HfMg3Si9Ag6Te8S12 (space group P-1) | ML-r²SCAN+rVV10 (remark: without LO-TO splitting) | highest zone-center phonon frequency 579 cm-1
C13H17NO3S3 (space group P-1) | ML-r²SCAN (remark: without LO-TO splitting) | highest zone-center phonon frequency 3173 cm-1
EuTl₃P₁₅ (space group P1̄) | ML-r²SCAN (remark: without LO-TO splitting) | highest zone-center phonon frequency 494 cm-1
ZrIrPtIn (space group I4̄m2) | ML-r²SCAN (remark: without LO-TO splitting) | highest zone-center phonon frequency 196 cm-1
HfIn₄Ge₂TePbO₉ (space group R3m) | ML-r²SCANh (remark: without LO-TO splitting) | highest zone-center phonon frequency 783 cm-1
Be9C3N2 (space group I-4m2) | ML-r²SCAN (remark: without LO-TO splitting) | highest zone-center phonon frequency 1036 cm-1
Gd2W3O12 (space group C2/c) | ML-r²SCAN+U+rVV10 (remark: without LO-TO splitting) | highest zone-center phonon frequency 963 cm-1
SrCu₂Sb₂ (space group C2/m) | ML-r²SCAN+rVV10 (remark: without LO-TO splitting) | highest zone-center phonon frequency 194 cm-1
Ca₃Pd₄Al₄ (space group P222) | ML-r²SCAN (remark: without LO-TO splitting) | highest zone-center phonon frequency 342 cm-1
LiCeSi₂ (space group Pnma) | ML-r²SCAN (remark: without LO-TO splitting) | highest zone-center phonon frequency 461 cm-1
TlAgZrSe₃ (space group P2₁/m) | ML-r²SCAN (remark: without LO-TO splitting) | highest zone-center phonon frequency 218 cm-1
InRu₂O₈ (space group P1) | ML-r²SCAN+rVV10 (remark: without LO-TO splitting) | highest zone-center phonon frequency 943 cm-1